Estimated by a model fitted to DFT

Within ML-r²SCAN+rVV10, a LuIr2(110) [Fd-3m]/NdRhO3(100) [Pnma] stack (remark: this method failed a lab check: work of separation) is found to have a W_sep of 3.96 J/m². R3m GeTe(11-20) on Fm-3m Cs2ZrCl6(100) was studied in ML-r²SCAN+rVV10, where its W_sep equals 0.16 J/m². Within ML-r²SCAN+rVV10, a SrTl(100) [Pm-3m]/AlSb(100) [F-43m] stack (remark: this method failed a lab check: work of separation) is found to have a W_sep of 1.73 J/m². Within ML-r²SCAN+rVV10, a CoSi(100) [P2_13]/BaHBr(001) [P4/nmm] stack (remark: this method failed a lab check: work of separation) is found to have a W_sep of 0.7 J/m². Within ML-r²SCAN+rVV10, a FePd(001) [P4/mmm]/ZrRh3(110) [Pm-3m] stack is found to have a W_sep of 5.03 J/m². a BaNbO3(100) [Pm-3m]/CsF(110) [Fm-3m] stack was studied in ML-r²SCAN+rVV10 (remark: this method failed a lab check: work of separation), where its W_sep equals 1.29 J/m². Within ML-r²SCAN+rVV10, a BN(0001) [P6_3/mmc]/Ca3SiO(110) [Pnma] stack is found to have a W_sep of 0.4 J/m². Fm-3m YH2(111) on Pm-3m KHgF3(100) was studied in ML-r²SCAN+rVV10 (remark: this method failed a lab check: work of separation), where its W_sep equals 4.81 J/m². Within ML-r²SCAN+rVV10, P63/mmc Hf(10-11) on P63/mmc C(0001) is found to have a W_sep of 1.2 J/m². a HfSi2(021) [Cmcm]/Pd(100) [Fm-3m] stack was studied in ML-r²SCAN+rVV10, where its W_sep equals 4.35 J/m². Within ML-r²SCAN+rVV10, a SrTl(100) [Pm-3m]/W(100) [Pm-3n] stack is found to have a W_sep of 2.7 J/m². Al(111) on LaGaO3(100) (orthorhombic perovskite structure) was studied in ML-r²SCAN+rVV10 (remark: this method failed a lab check: a work of adhesion's change between two substrates), where its W_sep equals 1.36 J/m².